Learned estimates of DFT results for real and hypothetical materials (not simulated directly):

formula & symmetry & theory & result \\
\hline
CaLa₂ZrSe₆ & C2/c, no. 15 & ML-DFT-r2SCAN & r2SCAN-calculated ε_inf 7.39 \\
Cs2AgLaF6 & R-3m & ML-r²SCAN+U and HSE06 & high-frequency relative permittivity 2.29 \\
AsP & P2₁3, no. 198 & ML-DFT-r2SCAN & r2SCAN-calculated ε_inf 13.0 \\
ordered Cs₀.₅Rb₁.₅SiO₃ & Pc, no. 7 & ML-DFT-HSE06 & high-frequency relative permittivity 2.47 \\
Ta4Mn3CoSb4O24 & P42mc & ML-r²SCANh & high-frequency relative permittivity 4.62 \\
SnMoO4 & C2/c & ML-DFT-r2SCAN & high-frequency relative permittivity 5.79 \\
Ba₄CaY₂O₉ & I4/m, no. 87 & ML-DFT-HSE06 & high-frequency relative permittivity 3.74 \\
CaCdSi₂As₄ & I-4, no. 82 & ML-DFT-r2SCAN & high-frequency relative permittivity 10.4 \\
Rb2Sc5NbF21 & P21 & ML-DFT-r2SCAN & r2SCAN-calculated ε_inf 2.33 \\
CuNbCl₄ & Pna2₁, no. 33 & ML-DFT-HSE06 & high-frequency relative permittivity 4.77 \\
BaMn(CO3)F2 & P63/m & ML-r²SCAN+U and HSE06 & high-frequency relative permittivity 2.71 \\
AgTaO₃ & R-3c, no. 167 & ML-r²SCANh & high-frequency relative permittivity 5.49 \\
LaHf₂Nb₂InO₁₁ & R-3, no. 148 & ML-DFT-r2SCAN & high-frequency relative permittivity 4.55 \\
LaCdBO₄ & P-1, no. 2 & ML-DFT-r2SCAN & high-frequency relative permittivity 3.72 \\
MnAsO4·H2O & C2/c & ML-r²SCAN+U and HSE06 & high-frequency relative permittivity 3.25 \\
Yb5Lu2Se2Br3O13 & P-1 & ML-DFT-r2SCAN & high-frequency relative permittivity 4.44 \\
K₂NaOBr & P4/mmm, no. 123 & ML-DFT-HSE06 & high-frequency relative permittivity 2.65 \\
CaSnSi₂O₇ & C2, no. 5 & ML-DFT-HSE06 & high-frequency relative permittivity 2.95 \\
ordered Cu₃Ta₀.₂Nb₀.₈S₄ & R3m, no. 160 & ML-DFT-r2SCAN & r2SCAN-calculated ε_inf 6.04 \\
BaAs₃ & P2₁/c, no. 14 & ML-r²SCAN and r²SCAN+rVV10 & high-frequency relative permittivity 11.0 \\
MgZnPbSe2S2 & P3 & ML-DFT-r2SCAN & high-frequency relative permittivity 6.92 \\
Sr₁₀Y₃B₃O₁₈F₂ & P2₁/c, no. 14 & ML-DFT-r2SCAN & high-frequency relative permittivity 3.21 \\
NaPaWO₆ & P3₁12, no. 151 & ML-DFT-r2SCAN & r2SCAN-calculated ε_inf 4.50 \\
K₄Li₃Ag₂Ga₃F₁₈ & P-3m1, no. 164 & ML-DFT-r2SCAN & r2SCAN-calculated ε_inf 2.19 \\
Hg₂SiS₄ & Pnma, no. 62 & ML-DFT-HSE06 & high-frequency relative permittivity 6.08 \\
CsBaBiTeO6 & P4/nmm & ML-DFT-HSE06 & high-frequency relative permittivity 4.47 \\
Ba5Nb4O15 & P-3m1 & ML-DFT-HSE06 & high-frequency relative permittivity 4.38 \\
CaAl₂ZrS₆ & C2/m, no. 12 & ML-DFT-r2SCAN & r2SCAN-calculated ε_inf 5.39 \\
RaMgCrF₇ & P2₁/c, no. 14 & ML-r²SCAN+U and HSE06 & high-frequency relative permittivity 2.31 \\
MgZrV₂Cr₂O₈ & P1, no. 1 & ML-r²SCAN+U and HSE06 & high-frequency relative permittivity 4.83 \\
Mg₅Zn₇S₁₂ & C2, no. 5 & ML-r²SCANh & high-frequency relative permittivity 4.52 \\
Ca₇Mn(BO₃)₆ & R-3, no. 148 & ML-r²SCAN+U and HSE06 & high-frequency relative permittivity 3.23 \\